| formula | symmetry | system | functional | remark | result |
|---|---|---|---|---|---|
| Ca3V4O4 | P-3m1 | - | ML-r2SCAN | - | mass per unit volume 4.29 g/cm3 |
| monoclinic Ca₃Ge₈P₁₄ | No. 14 | - | ML-r2SCAN | - | αe 82 Å³ per formula unit |
| hexagonal Ra₃CaTiWO₉ | No. 186 | - | ML-r2SCAN shifted to the HSE06 gap | - | refractive index for 589 nm light polarised normal to the c axis 2.09 |
| orthorhombic TaGeAl | No. 74 | - | ML-r2SCAN | - | Young's modulus (Y) 233 GPa |
| hexagonal Hf₆MoBi₂ | No. 189 | - | ML-r2SCAN | - | imaginary part of the interband dielectric function at 1 eV 36.3 |
| triclinic BeB₅C₇N₇ | No. 1 | - | ML-r2SCAN | - | electron Fröhlich coupling constant 0.314 |
| Pm-3m YAg(110) on I41/amd YVO4(100) | - | - | ML-r2SCAN+rVV10 with HSE06 band edges | this method failed a lab check | hole barrier height 4.10 eV |
| Rh4PtGa5 | P4/mmm | - | ML-r2SCAN | - | reflectivity for light of wavelength 550 nm 45.3 % |
| trigonal TlBSbO₄F | No. 143 | - | ML-HSEsol | - | estimated smallest valence-to-conduction band separation at the same k-point 4.82 eV |
| tetragonal Sr₂Ag₄GaSn₃ | No. 115 | - | ML-r2SCAN | - | elastic stiffness C66 20.6 GPa |
| orthorhombic Mg₅Rh₂Pd | No. 55 | - | ML-r2SCAN | - | Fermi-surface rms average of vF 4.90 ×10⁵ m/s |
| BiOF | P4/nmm | (001) surface | ML-r2SCAN | - | estimated band gap energy at the crystal face 3.73 eV |
| YTaCo2Sb2 | Pmn21 | Ta on Co's site, in the growth that favours it most | ML-r2SCAN with HSE06 band edges | further charges may be stable | formation energy in the +2 charge state with the Fermi level at the valence band maximum 1.35 eV |
| orthorhombic Cu₂PdSn₆ | No. 38 | - | ML-r2SCAN | - | minimum unscreened ħω_p over polarizations 4.27 eV |
| orthorhombic LaFeCrO₄ | No. 74 | at 300 K | ML-r2SCAN+U | - | phononic part of the thermal conductivity 6.4 W/(m K) |
| cubic Ca₂InPtO₆ | No. 225 | - | ML-r2SCAN | - | ΔEf with SOC -1.92 eV per atom |